Approximate values: calculated results with some random noise added.

The charge-state transition level (1-/0) referenced to the VBM obtained with approximate r²SCAN for a Sn–Al defect pair (Sn_{C}–Al_{C}) in diamond (C) is 3.21 eV.
At the approximate r²SCAN level, the charge-state transition level (1-/0) referenced to the VBM for a vacancy–Be defect pair (Va_{B}–Be_{B}) in cubic BAs is about 0.2 eV.
As for a N–Sb defect pair (N_{i}–Sb_{Si}) in diamond cubic Si (Fd-3m), the charge-state transition level (0/1+) referenced to the VBM with approximate HSE comes out at -0.21 eV.
Using approximate r²SCAN, we find that the charge-state transition level (1-/0) referenced to the VBM for a Li–As defect pair (Li_{Ga}–As_{N}) in wurtzite GaN (P6_3mc) (remark: As_N–Li_Ga can rearrange into a lower defect) is 1.02 eV.
